Predictions of a model fitted to DFT (not simulated directly)

Task: estimate the ML-r2SCAN+rVV10 result for BiSc4YSr3S12 (#203).
Answer: vibrational contribution to the free energy at 1000 K -362 meV/atom